ML-r²SCAN gives Y$_{6}$NiRu [I4/mmm, No. 139] an E$_{coh}$ per atom of 4.65 eV/atom.
ML-r²SCAN predicts that NiPt$_{6}$Cu [P4/mmm, No. 123] has an imaginary dielectric function ε$_{2}$ (interband only) at 0.75 eV of 87.
ML-r²SCAN predicts that the (110) facet of InMoN$_{3}$ [C2/c, No. 15] has a position of filled surface states above the valence band edge of 0.298 eV.
ML-r²SCAN predicts that PtCo$_{3}$Si$_{4}$ [Pm, No. 6] has a ρ of 8.26 g/cm3.
ML-r²SCAN gives Ti$_{2}$NiPdAg$_{2}$Al$_{2}$ [P$\bar{4}$m2, No. 115] an absorptance averaged over the solar spectrum in the opaque limit of 48.5 %.
ML-r²SCAN predicts that CuCo$_{2}$F$_{8}$ [C2/m, No. 12] has a C44 of 28.6 GPa.
ML-r²SCAN predicts that Pt$_{2}$Al [Pnma, No. 62] has a lattice vibrational free energy at 600 K of -170 meV atom⁻¹.
ML-r²SCAN + SOC predicts that Cs2MgCd2Te4 [Ibam] has a spin-splitting coefficient α for conduction electrons of 0.0000 eV Å.
ML-r²SCAN predicts that Ba12HfRu3O28 [P1] has a magnetic energy difference ΔE = E$_{other}$ − E$_{FM}$ (lowest-energy other order) of 0 meV per magnetic atom.
ML-r²SCAN predicts that YZnSn$_{2}$ [P4/nmm, No. 129] has a mean sound speed of 2.45 km/s.
ML-r²SCAN predicts that Ra$_{3}$CaO$_{4}$ [C2/m, No. 12] has an E$_{coh}$ per atom of 4.86 eV/atom.
ML-HSE06 + SOC gives the junction between In$_{0.1875}$Al$_{0.125}$Ga$_{0.6875}$As and In$_{x}$Ga$_{1-x}$P (x = 0.625) (substrate: GaAs(001)) a predicted bandgap of In$_{0.625}$Ga$_{0.375}$P of 1.74 eV.
ML-r²SCAN gives In$_{2}$ZrPt$_{4}$Sn$_{3}$ [P$\bar{4}$m2, No. 115] a formation energy with SOC of -0.60 eV/atom.
ML-r²SCAN+rVV10 predicts that ScTeCl [C2/m] (at 300 K) has an anharmonic phonon linewidth as a percentage of phonon frequency (weighted by heat capacity) of 1.88.
ML-HSE predicts that Cs$_{3}$KTe$_{2}$O$_{8}$ [P4$_{2}$mc, No. 105] has a predicted smallest direct gap of 4.37 eV.
ML-r²SCAN+U gives Mn$_{3}$B$_{7}$O$_{13}$Cl [F$\bar{4}$3c, No. 219] (at 300 K) a median mean free path of heat carriers of 26.2 nm.
ML-r²SCAN predicts that LiSc2Pt2 [P4/mbm] has a root-mean-square Fermi velocity of 4.06 ×10⁵ m/s.
ML-r²SCAN predicts that CaLa$_{12}$Y$_{3}$ [P4/mmm, No. 123] has a universal anisotropy factor A$_{U}$ of 0.98.
ML-r²SCAN predicts that Zr$_{4}$GaRu$_{7}$ [Cmcm, No. 63] has a N(E$_{F}$) of 0.554 per eV per atom.
ML-HSE predicts that a native Cu interstitial in LuCuO$_{2}$ [R$\bar{3}$m, No. 166] (remark: further charges may be stable) has an E$_{CBM}$ - E(0/+1) of 1.15 eV.
ML-r²SCAN gives Sr$_{3}$Cl$_{2}$F$_{4}$ [I4/mmm, No. 139] a r²SCAN energy gap without spin-orbit interaction of 6.55 eV.
ML-r²SCAN predicts that Hf$_{2}$PdH$_{2}$ [I4/mmm, No. 139] has an E$_{coh}$ per atom of 4.83 eV/atom.
ML-r²SCAN predicts that Zr$_{10}$VPd$_{3}$O$_{4}$ [P$\bar{1}$, No. 2] has a CIE 1976 lightness of 78.1.
ML-r²SCAN+rVV10 gives a film of Cr(110) on VB(111) a vertical distance across the interface of 1.73 Å.